ML estimates for materials that may not exist (not calculations).

When a S antisite on the Sn site (SSn) in La3LiSnS7 (P63, #173) is calculated with ML-r2SCAN with HSE06 band edges (remark: further charges may be stable), the (1+/0) charge transition level above the VBM is 1.08 eV.